Rough figures, taken from calculations and perturbed at random

* monoclinic HfO2 (space group P21/c), In on Hf's site next to Nb on Hf's site: approximate hybrid DFT (HSE06) complex binding energy (isolated defects minus complex) for In_Hf^{×} + Nb_Hf^{•} -> (In_Hf–Nb_Hf)^{•} 0.5 eV